NiH2P4O12 (P2_1/c) by ML-r²SCAN -> effective mass (holes) 13.8 m_0
Si3P2Se9 (P2_1/c) by ML-HSE06 with spin-orbit coupling where it matters, averaged at 300 K, over all directions -> direction-averaged hole mass from HSE06 2.03 m_0